Source of all values: a machine-learned model estimating the named method's output, not calculations or measurements. Some random noise has been added.

The entry for the 1NN complex of one Pd atom in an interstitial position with Ca on the In sublattice in zinc-blende InP records the ML-HSE06 association energy (energy released on pairing, with all species neutral) as 1.53 eV.
Using ML-r2SCAN, we find that the interfacial segregation energy for P at a site normally held by Si in the interfacial region of NbO (relaxed from COD 1010410)/Si(111) (remark: an idealized interface) is about -1.2 eV.
In the ML-r2SCAN+rVV10 description of the Be(0001)/rhombohedral MoB2-type MoB2(10-14) junction incorporating 5.7 O atoms per square nanometre (remark: this method has passed no lab check, and failed one on pairs that react), the relaxed film-substrate work of separation is 1.7 J/m2.
At the ML-HSE06 level, the trap binding energy (last interstitial only, all species neutral, positive if trapped) for a vacancy whose nearest neighbours include three Zn in silicon with an interstitial Cr atom attached is about 1.8 eV.
